Throughout this document, values are a machine-learned model's estimates of what the named functional would produce, not calculations or measurements. Some random noise has been added.

Note that the ML-predicted HSE06 Eb (neutral pair from neutral constituents, positive if bound) for interstitial S paired with a Pd-for-Ge substitution (S_i–Pd_Ge) in zinc-blende SiGe (ordered arrangement of the alloy atoms) is 1.5 eV.
ML-predicted r²SCAN predicts the dopant segregation energy for the Hf₂Au/Si(110) heterointerface hosting one Mg atom in place of a host Si atom (remark: an idealized interface) to be -2.7 eV.
The entry for the C-on-Ge substitution at the IrGe/Ge(110) interface (remark: an idealized interface) records the ML-predicted r²SCAN minimum segregation energy (interface minus semiconductor interior, at the most favourable site) as -0.5 eV.
In this work, the binding energy (positive if they attract) (between neutral defects) for the nickel–titanium complex (Ni_i–Ti_i) in cubic indium sesquioxide at the ML-predicted HSE06 level is 0.9 eV.
With exchange and correlation described by ML-predicted HSE06, the interstitial-to-cluster binding energy for the Nb interstitial attached to a dopant-vacancy complex of composition B2V in diamond-cubic germanium (remark: all defects neutral) is 4.7 eV.
